crystal	theory	remark	formation energy [eV/atom]
amorphous B71Al14Si7Cu8	ML-r²SCAN	a learned potential made the glass	0.05
amorphous Hf47La43Zr10 oxide	ML-r²SCAN+rVV10	a learned potential made the glass	-3.76
amorphous Sb14As6Ge3Si77	ML-r²SCAN+rVV10	a learned potential made the glass	0.19
a-Te$_{0.44}$S$_{0.4}$Zn$_{0.16}$	ML-r²SCAN+rVV10	a learned potential made the glass	-0.14
a-Si$_{0.95}$O$_{0.05}$ (mass density 2.285 g cm⁻³)	ML-r²SCAN+rVV10	a learned potential made the glass	0.06
amorphous Hf49Se27Nb24	ML-r²SCAN+rVV10	a learned potential made the glass	-0.60
Mo$_{0.53}$B$_{0.29}$Zr$_{0.18}$ metallic glass	ML-r²SCAN	a learned potential made the glass	-0.09
amorphous Sn40Si26Zr24Zn10 oxide	ML-r²SCAN+rVV10	a learned potential made the glass	-2.49
a-La$_{0.62}$Al$_{0.38}$O$_{x}$	ML-r²SCAN+rVV10	a learned potential made the glass	-3.56
Co$_{0.86}$Ta$_{0.11}$Ge$_{0.03}$ metallic glass	ML-r²SCAN	a learned potential made the glass	0.07
amorphous Cu66W34	ML-r²SCAN	a learned potential made the glass	0.34
a-Al$_{0.64}$Hf$_{0.29}$Pb$_{0.07}$O$_{1.61}$	ML-r²SCAN+rVV10	a learned potential made the glass	-3.29
amorphous Ta69Ba31 oxide	ML-r²SCAN+rVV10	a learned potential made the glass	-3.18
amorphous La35Si33Ta32 oxide	ML-r²SCAN+rVV10	a learned potential made the glass	-3.30
a-Ti$_{0.47}$P$_{0.3}$Y$_{0.23}$O$_{2.04}$	ML-r²SCAN+rVV10	a learned potential made the glass	-3.22
a-Zn$_{0.38}$Te$_{0.35}$Se$_{0.27}$	ML-r²SCAN+rVV10	a learned potential made the glass	-0.40
a-B$_{0.47}$H$_{0.44}$La$_{0.09}$ (mass density 1.526 g cm⁻³)	ML-r²SCAN+rVV10	a learned potential made the glass	-0.33
a-GeH (atomic ratio Ge:H = 78:22, mass density 2.113 g cm⁻³)	ML-r²SCAN+rVV10	a learned potential made the glass	0.28
a-Sb$_{0.39}$Te$_{0.39}$Ge$_{0.15}$Ga$_{0.07}$	ML-r²SCAN+rVV10	a learned potential made the glass	0.02
a-Zr$_{0.77}$Al$_{0.15}$Ti$_{0.08}$O$_{x}$	ML-r²SCAN+rVV10	a learned potential made the glass	-3.58
a-Sn$_{0.5}$Si$_{0.25}$P$_{0.25}$O$_{2.12}$	ML-r²SCAN+rVV10	a learned potential made the glass	-2.16
amorphous Ti42Zn37Ta21 oxide	ML-r²SCAN+rVV10	a learned potential made the glass	-2.76
a-Si$_{0.41}$Ta$_{0.33}$Ti$_{0.26}$O$_{2.17}$	ML-r²SCAN+rVV10	a learned potential made the glass	-3.04
amorphous Ti68Co17Nb10Si5 oxide	ML-r²SCAN+rVV10	a learned potential made the glass	-3.04
a-Ta$_{0.74}$N$_{0.26}$	ML-r²SCAN	a learned potential made the glass	-0.44
a-Si$_{0.63}$Zn$_{0.25}$Ge$_{0.12}$O$_{1.75}$	ML-r²SCAN+rVV10	a learned potential made the glass	-2.54
Ni$_{0.78}$Zr$_{0.11}$Ti$_{0.08}$Nb$_{0.03}$ metallic glass	ML-r²SCAN	a learned potential made the glass	-0.21
a-Ta$_{0.66}$Nb$_{0.28}$N$_{0.06}$	ML-r²SCAN	a learned potential made the glass	0.03
Fe$_{0.38}$B$_{0.32}$Ni$_{0.3}$ metallic glass	ML-r²SCAN	a learned potential made the glass	-0.07
Zr$_{0.62}$Cu$_{0.17}$Mo$_{0.13}$Ca$_{0.08}$ metallic glass	ML-r²SCAN	a learned potential made the glass	0.12
amorphous silicon barium boron oxynitride (Si$_{0.56}$Ba$_{0.34}$B$_{0.1}$O$_{1.469}$N$_{0.094}$)	ML-r²SCAN+rVV10	a learned potential made the glass	-2.97
a-PbSrO$_{x}$ (Pb:Sr = 89:11)	ML-r²SCAN+rVV10	a learned potential made the glass	-1.37